A fitted model's guesses for real and hypothetical materials (not first-principles results):

We ran ML-r²SCAN+rVV10 on single-layer BiOI/CuZn(110) and found that its work of adhesion W_adh for rigid separation is 0.34 J m⁻².